# Output of a DFT surrogate for known or invented materials (not simulated directly)

InGaP₂(100) [zincblende (110)] covered by ScAl₃(100), coincidence cell 2
functional: ML-r2SCAN+rVV10 with HSE06 band edges
remark: this method failed a lab check
Schottky barrier Φ_n: 0.8 eV

InGa₃N₄(010) [wurtzite (11-20)] covered by Al(100)
functional: ML-r2SCAN+rVV10 with HSE06 band edges
remark: this method failed a lab check
Schottky barrier Φ_n: 0.1 eV

Si₂CN₄(100) covered by Ti₂O₃(01-12)
functional: ML-r2SCAN+rVV10 with HSE06 band edges
remark: this method failed a lab check
Schottky barrier Φ_n: 2.7 eV

c-BN(110) covered by Cs(100)
functional: ML-r2SCAN+rVV10 with HSE06 band edges
remark: this method failed a lab check
Schottky barrier Φ_n: 1.2 eV

cubic ZrO₂(111) covered by Al(100)
functional: ML-r2SCAN+rVV10 with HSE06 band edges
remark: this method failed a lab check
Schottky barrier Φ_n: 0.8 eV

ilmenite-type CaSnO₃(0001) covered by MoSi₂(110)
functional: ML-r2SCAN+rVV10 with HSE06 band edges
remark: this method failed a lab check
Schottky barrier Φ_n: 1.3 eV

BaZrO₃(100) covered by ZrN(100)
functional: ML-r2SCAN+rVV10 with HSE06 band edges
remark: this method failed a lab check
Schottky barrier Φ_n: 0.2 eV

LaGaO₃(001) covered by Ga(001)
functional: ML-r2SCAN+rVV10 with HSE06 band edges
remark: this method failed a lab check
Schottky barrier Φ_n: 1.8 eV

I4/mmm NbGa3(001) on P-4m2 CdZnTe2(001) [zincblende (100)]
functional: ML-r2SCAN+rVV10 with HSE06 band edges
remark: this method failed a lab check
Schottky barrier Φ_n: 0.7 eV

MgB₇(011) covered by WTe₂(001)
functional: ML-r2SCAN+rVV10 with HSE06 band edges
remark: this method failed a lab check
Schottky barrier Φ_n: 1.1 eV

Cu₂CdSnTe₄(103) covered by Fe₃C(110)
functional: ML-r2SCAN+rVV10 with HSE06 band edges
remark: this method failed a lab check
Schottky barrier Φ_n: 0.2 eV

Ag₂O₃(010) covered by Cr₃C₂(001)
functional: ML-r2SCAN+rVV10 with HSE06 band edges
remark: this method failed a lab check
Schottky barrier Φ_n: 0.3 eV

AcOBr(001) covered by Hf₂Te(001)
functional: ML-r2SCAN+rVV10 with HSE06 band edges
remark: this method failed a lab check
Schottky barrier Φ_n: 1.0 eV

c-BN(100) covered by ScAs(100)
functional: ML-r2SCAN+rVV10 with HSE06 band edges
remark: this method failed a lab check
Schottky barrier Φ_n: 3.8 eV

tetragonal ZrO₂(001) covered by Co₂Si(001), coincidence cell 2
functional: ML-r2SCAN+rVV10 with HSE06 band edges
remark: this method failed a lab check
Schottky barrier Φ_n: 1.3 eV

Pnma CoB(001) on R-3m NaLuS2(10-14)
functional: ML-r2SCAN+rVV10 with HSE06 band edges
remark: this method failed a lab check
Schottky barrier Φ_n: 1.2 eV

P6/mmm ThNi2(10-10) on P63/mmc SrIn2P2(0001)
functional: ML-r2SCAN+rVV10 with HSE06 band edges
remark: this method failed a lab check
Schottky barrier Φ_n: 0.9 eV

I4/mcm Ta5Si3(101) on I-42d CaGeN2(110)
functional: ML-r2SCAN+rVV10 with HSE06 band edges
remark: this method failed a lab check
Schottky barrier Φ_n: 1.8 eV

P63/mmc Re(0001) on P63mc ZnO(11-20)
functional: ML-r2SCAN+rVV10 with HSE06 band edges
remark: this method failed a lab check
Schottky barrier Φ_n: 0.0 eV

Y₂SiO₅(20-1) covered by PtSi(100), coincidence cell 2
functional: ML-r2SCAN+rVV10 with HSE06 band edges
remark: this method failed a lab check
Schottky barrier Φ_n: 2.5 eV

P63/mmc Mg(0001) on I-42d CuGaTe2(103)
functional: ML-r2SCAN+rVV10 with HSE06 band edges
remark: this method failed a lab check
Schottky barrier Φ_n: 0.7 eV

La₂Zr₂O₇(110) covered by PtSb(10-11)
functional: ML-r2SCAN+rVV10 with HSE06 band edges
remark: this method failed a lab check
Schottky barrier Φ_n: 2.4 eV

Im-3m Nb(110) on I-4 ZnIn2Te4(001), fit 2
functional: ML-r2SCAN+rVV10 with HSE06 band edges
remark: this method failed a lab check
Schottky barrier Φ_n: 0.7 eV

Li₂S(111) covered by IrSi(101)
functional: ML-r2SCAN+rVV10 with HSE06 band edges
remark: this method failed a lab check
Schottky barrier Φ_n: 2.2 eV